Estimated by a model fitted to DFT

ML-r²SCAN+rVV10 predicts that GaSb(110) with a TaGe₂(10-10) overlayer (remark: this method failed a lab check: work of separation) has an interfacial work of separation of 1.5 J/m^2.